Machine-learning estimates for possibly hypothetical materials (not simulated directly).

Formula & Symmetry & Functional & Result \\
\hline
orthorhombic LiHf₂N₃ & Immm, orthorhombic & ML-r2SCAN, quasi-harmonic to first order & mean linear thermal expansion at 300 K by r2SCAN 9.3 10⁻⁶/K \\
monoclinic ordered ZrGe₀.₅Si₀.₅ & P2₁/m, monoclinic & ML-r2SCAN & mean linear thermal expansion at 300 K 8.2 ppm/K \\
monoclinic strontium metaphosphate & C2/c, monoclinic & ML-r2SCAN & mean linear thermal expansion at 300 K 10.5 ppm/K \\
orthorhombic Cu₃Sn₂Pd₃ & Cmcm, orthorhombic & ML-r2SCAN, quasi-harmonic to first order & mean linear thermal expansion at 300 K by r2SCAN 17.6 10⁻⁶/K \\
Sr2SiO4 & Pna21 & ML-r2SCAN, quasi-harmonic to first order & mean linear thermal expansion at 300 K by r2SCAN 11.1 10⁻⁶/K \\
AgB4S6 & R-3 & ML-r2SCAN, quasi-harmonic to first order & mean linear thermal expansion at 300 K by r2SCAN 14.7 10⁻⁶/K \\
tetragonal MnCoGa & I4mm, tetragonal & ML-r2SCAN, quasi-harmonic to first order & mean linear thermal expansion at 300 K by r2SCAN 12.4 10⁻⁶/K \\
rhombohedral PdGaSn & R-3m, rhombohedral & ML-r2SCAN, quasi-harmonic to first order & mean linear thermal expansion at 300 K by r2SCAN 15.7 10⁻⁶/K \\
Ga3AlN4 & Pm & ML-r2SCAN, quasi-harmonic to first order & mean linear thermal expansion at 300 K by r2SCAN 3.7 10⁻⁶/K \\
monoclinic Ba₂YPaO₆ & C2/m, monoclinic & ML-r2SCAN, quasi-harmonic to first order & mean linear thermal expansion at 300 K by r2SCAN 8.0 10⁻⁶/K \\
cubic hafnium carbide & Fm-3m, cubic & ML-r2SCAN & mean linear thermal expansion at 300 K 5.4 ppm/K \\
LaTiAs & P4/nmm & ML-r2SCAN+rVV10, quasi-harmonic to first order & mean linear thermal expansion at 300 K by r2SCAN 9.4 10⁻⁶/K \\
rhombohedral TiTa₂Au₂C₂ & R-3m, rhombohedral & ML-r2SCAN, quasi-harmonic to first order & mean linear thermal expansion at 300 K by r2SCAN 8.0 10⁻⁶/K \\
orthorhombic Ca₅Sn₂Au₆ & Pbam, orthorhombic & ML-r2SCAN+rVV10, quasi-harmonic to first order & mean linear thermal expansion at 300 K by r2SCAN 16.4 10⁻⁶/K \\
monoclinic NaTa₃O₈ & P2₁/c, monoclinic & ML-r2SCAN, quasi-harmonic to first order & mean linear thermal expansion at 300 K by r2SCAN 6.6 10⁻⁶/K \\
monoclinic Sb₄O₅Cl₂ & P2₁/c, monoclinic & ML-r2SCAN & mean linear thermal expansion at 300 K 17.2 ppm/K \\
trigonal Ti₅Ga₃Au₂N₆ & P-3m1, trigonal & ML-r2SCAN, quasi-harmonic to first order & mean linear thermal expansion at 300 K by r2SCAN 10.1 10⁻⁶/K \\
cubic Ca₃In₇Fe₃Sb₇N₅ & F-43m, cubic & ML-r2SCAN & mean linear thermal expansion at 300 K 10.9 ppm/K \\
triclinic Cs₂KCrF₆ & P-1, triclinic & ML-r2SCAN, quasi-harmonic to first order & mean linear thermal expansion at 300 K by r2SCAN 26.6 10⁻⁶/K \\
tetragonal Lu₈Ge₃As₉Ir₁₄ & P4/mmm, tetragonal & ML-r2SCAN & mean linear thermal expansion at 300 K 10.0 ppm/K \\
monoclinic ScHf₅P₆ & C2/m, monoclinic & ML-r2SCAN, quasi-harmonic to first order & mean linear thermal expansion at 300 K by r2SCAN 8.2 10⁻⁶/K \\
triclinic Ba₂Na₂HgTe₆As₄ & P-1, triclinic & ML-r2SCAN+rVV10 & mean linear thermal expansion at 300 K 21.8 ppm/K \\
CuGaO2 & R-3m & ML-r2SCAN & mean linear thermal expansion at 300 K 6.9 ppm/K \\
Cr2GeC & P63/mmc & ML-r2SCAN, quasi-harmonic to first order & mean linear thermal expansion at 300 K by r2SCAN 9.8 10⁻⁶/K \\
Nb3InBi & P-6m2 & ML-r2SCAN+rVV10 & mean linear thermal expansion at 300 K 8.2 ppm/K \\
monoclinic Fe₃RuS₈ & P2/m, monoclinic & ML-r2SCAN+rVV10, quasi-harmonic to first order & mean linear thermal expansion at 300 K by r2SCAN 7.1 10⁻⁶/K \\
Pr2GeO5 & P21/c & ML-r2SCAN & mean linear thermal expansion at 300 K 7.0 ppm/K \\
KV6O11 & P21 & ML-r2SCAN+U & mean linear thermal expansion at 300 K 7.7 ppm/K \\
triclinic Lu₇Ti₃Co₇Ge₇B₂ & P-1, triclinic & ML-r2SCAN, quasi-harmonic to first order & mean linear thermal expansion at 300 K by r2SCAN 9.9 10⁻⁶/K \\
orthorhombic CoTi₇O₁₆ & Pna2₁, orthorhombic & ML-r2SCAN & mean linear thermal expansion at 300 K 6.9 ppm/K \\
Sr3Al2O6 & C2/c & ML-r2SCAN & mean linear thermal expansion at 300 K 10.5 ppm/K \\
orthorhombic SrCuSe₂ & Cmcm, orthorhombic & ML-r2SCAN & mean linear thermal expansion at 300 K 18.5 ppm/K \\